Learned estimates of DFT results for known or invented materials.

## InSn$_2$Bi (Pmmn, orthorhombic)
ML-r2SCAN+rVV10 results
formation energy from the elements: 0.06 eV per atom

## TiGaAuN (P$\bar{3}$m1, trigonal)
ML-r2SCAN, quasi-harmonic to first order results
r²SCAN orientation-averaged coefficient of linear thermal expansion at room temperature: 12.0 ppm/°C

## Lu$_2$NH$_2$ (P$\bar{4}$n2, tetragonal)
ML-r²SCAN results
ρ(300 K): 23.0 μΩ-cm

## BaO (P63/mmc), F on O's site
ML-HSE06 results
remark: further charges may be stable
trap level E$_t$ − E$_v$ (+/0): 3.82 eV

## Ta$_2$N (10$\bar{1}$0)/SrS (100) interface, fit 2
ML-r2SCAN+rVV10 with HSE06 band edges results
remark: this method failed a lab check
electron Schottky barrier: 0.48 eV

## PtCuAlGa (F-43m)
ML-r²SCAN results
estimated band gap: 0.00 eV

## FeC$_6$H$_2$O$_4$N$_2$·2H$_2$O (P$\bar{1}$, triclinic)
ML-r2SCAN+rVV10 results
remark: without LO-TO splitting
maximum zone-center phonon frequency (no LO-TO splitting): 3413 cm⁻¹

## Ti4NbCo4P4 (I4/m), (231) surface
an ML model of the study of adsorption in HSE06+D4 (starting from r2SCAN's structures) results
E$_{ads}$ of CO (HSE06+D4): -2.94 eV

## Y$_2$Rh$_2$Al$_3$ (C2/m, monoclinic), neutral vacant Al site, in the aluminum-rich limit
ML-r²SCAN results
formation energy: 2.53 eV

## Y$_{15}$Bi$_{16}$MoO$_{48}$ (R3, rhombohedral)
ML-HSE06 results
estimated band gap: 2.54 eV

## Te2Mo2PdWS2O4 (P-43m)
ML-HSE06 results
estimated band gap: 0.33 eV

## LaZrFe8B2 (P6/mmm)
ML-r²SCAN results
compression modulus: 146 GPa

## GaN covered by TaO$_{1.82}$N$_{0.45}$
ML-r2SCAN with hybrid band edges results
remark: a learned potential made the glass; this method failed a lab check
conduction band offset ΔE$_c$ (positive if lower in the semiconductor): 0.81 eV

## largely disordered AuZr on an Al$_2$O$_3$ substrate, with 4.5 interfacial O atoms per nm²
ML-r²SCAN results
remark: a learned potential made the glass
ideal work of separation with unrelaxed surfaces: 3.39 J m⁻²

## Ti5Sn3 on Si(001)
ML-r2SCAN with HSE06 band edges results
remark: this method failed a lab check
electron Schottky barrier: 0.34 eV

## Sr$_5$Ti$_8$Mg$_3$O$_{24}$ (Pmm2, orthorhombic)
ML-r²SCAN results
compression modulus: 150 GPa

## BaGeS$_2$ (R$\bar{3}$m, rhombohedral), (0001) facet
ML-r2SCAN+rVV10 results
surface formation energy: 0.28 J m⁻²

## amorphous 60La$_2$O$_3$–19.2SiO$_2$–12.8MgO–8SrO (mol%)
ML-r2SCAN+rVV10 results
remark: a learned potential made the glass
Young's modulus E: 78 GPa

## Pt$_2$In (P$\bar{3}$m1, trigonal)
ML-r2SCAN+D4 results
elastic shear modulus: 49.0 GPa

## Bi$_3$Nb$_3$TeO$_{14}$ (R3, rhombohedral)
ML-HSE06 results
estimated band gap: 3.31 eV

## Fr3Ir3Ru9O23 (P212121), (011) surface
ML-r²SCAN results
surface formation energy: 0.95 J m⁻²

## InAlAs (In fraction 0.125)/GaP (substrate: GaSb(001))
ML-HSE06 with spin–orbit coupling results
remark: this method failed a lab check
conduction band offset ΔE$_c$ (positive if lower in the first layer): -0.45 eV

## LuSiSn$_2$Se$_5$ (P$\bar{3}$m1, trigonal)
ML-HSE06 results
estimated band gap: 0.45 eV

## amorphous Ge21As14Te65
ML-r2SCAN+D3 results
remark: a learned potential made the glass
estimated band gap excluding tail states: 0.97 eV